(010)-oriented ordered Ba0.5Sr0.5Li2SiO4 surface (space group Cc) | ML-r2SCAN | ionisation energy: 4.84 eV
Tm3InO6 (space group Cmc21), (110) surface | ML-r2SCAN (remark: 4f levels left out) | ionisation energy: 5.79 eV
(010)-oriented AlAgB4C4 surface (space group Cm) | ML-r²SCAN+rVV10 | ionisation energy: 4.84 eV
(114)-oriented ordered Sn2Bi2Te2.5S2.5 surface (space group P2/m) | ML-r2SCAN | ionisation energy: 4.85 eV